# Learned estimates of DFT results for materials that may not exist (not simulated directly)

At the ML-r²SCAN+U level, Ca₂TiMoO₆ (P2₁/c) shows a hole mass (along c) of 4.9 m_e.
According to ML-r2SCAN, Ga₃Ba₅F₁₉ (Fmmm) has a hole mass (along c) of 13.2 m_e.
At the ML-r²SCAN+rVV10 level, YAuSiN₃ (Pbcm) shows a hole mass (along c) of 0.93 m_e.
At the ML-r2SCAN level, K₃SiF₇ (P4/mbm) shows a hole mass (along c) of 9.9 m_e.
According to ML-r²SCAN+rVV10, Ba₃SeF₃ (R3̄) has a hole mass (along c) of 7.1 m_e.
At the ML-r²SCAN+U level, Ti₁₁Co₃NiO₂₇ (C2/m) shows a hole mass (along c) of 6.5 m_e.
According to ML-r²SCAN+rVV10, Rb₂AgCl₃ (Pnma) has a hole mass (along c) of 9.0 m_e.
According to ML-r²SCAN+rVV10, ordered TlTe₀.₅Se₂.₅ (Cm) has a hole mass (along c) of 0.53 m_e.
At the ML-r2SCAN level, La₃MnAlSe₇ (P6₃) shows a hole mass (along c) of 2.17 m_e.
At the ML-r²SCAN+rVV10 level, Pa₂Tl₁₀Ge₃Br₂₁Cl₃ (I4mm) shows a hole mass (along c) of 26.4 m_e.
According to ML-r2SCAN, SrZr(AsO4)2 (P-3) has a hole mass (along c) of 3.9 m_e.
At the ML-r²SCAN+U level, BiGaMo₂O₈ (P3̄m1) shows a hole mass (along c) of 2.24 m_e.